# Learned estimates of DFT results for possibly hypothetical materials

Formula  Symmetry  Method  Remark  Result
CaMgGe5  No. 65  ML-r2SCAN  -  predicted electronic band gap 0.0 eV
amorphous S14Al16Te70  -  ML-r2SCAN+D3  a learned potential made the glass  formation energy per atom (ΔEf) -0.2 eV atom⁻¹
Ca5Ge3–H-terminated diamond(001) interface  -  ML-r2SCAN with HSE06 band edges  this method failed a lab check  ΦBn 3.6 eV
Sc2Au8Al  No. 71  ML-r2SCAN  -  shear elastic modulus 33 GPa